Estimates, from a fitted model

Columns: ML-estimated band gap energy [electronvolts]; ML-estimated characteristic Debye temperature [K]
Ge0.1Pb0.9Se0.95S0.05 is 0.27 170
H1.2F0.8 (#194) is 11.9 236
Pt0.9Ir1.1Se4Cu is 0.46 209
Ca0.3Sr0.7AgAs is 0.51 232
Pb4SeCl6 is 2.9 149
Sr2V2Te1.96W0.04O11 is 3.1 318
Sn2AsTe1.8Se0.2I3 is 1.3 137
SnSc2BaSe6 is 1.2 226